These calculated values have been blurred a little, so none is exact

monoclinic HfO2 (P21/c), complex of Y on the Hf sublattice and W on the Hf sublattice at nearest-neighbour separation / approximate HSE06 / +1/0 ionization level above the VBM: 3.08 eV